ML estimates for real and hypothetical materials (not calculations).

amorphous Cr95Si5 oxide / ML-r²SCAN+rVV10 (remark: a learned potential made the glass) / formation energy per atom -2.04 eV per atom
a-Hf0.66Al0.22Ba0.12OxNy (N/(N+O) = 0.08) / ML-r²SCAN+rVV10 (remark: a learned potential made the glass) / formation energy per atom -3.42 eV per atom
a-Si0.79Te0.21OxNy (N/(N+O) = 0.62) / ML-r²SCAN+rVV10 (remark: a learned potential made the glass) / formation energy per atom -1.45 eV per atom
a-Zn0.1Se0.2S0.7 / ML-r²SCAN+rVV10 (remark: a learned potential made the glass) / formation energy per atom -0.03 eV per atom
a-Ge18Sb37Se18Te27 / ML-r²SCAN+rVV10 (remark: a learned potential made the glass) / formation energy per atom 0.01 eV per atom
amorphous Fe57B30Ta13 / ML-DFT-r2SCAN (remark: a learned potential made the glass) / formation energy per atom -0.04 eV per atom
amorphous Si49B43Zn8 oxide / ML-r²SCAN+rVV10 (remark: a learned potential made the glass) / formation energy per atom -2.70 eV per atom
amorphous Si59B22Na19 oxide / ML-r²SCAN+rVV10 (remark: a learned potential made the glass) / formation energy per atom -2.79 eV per atom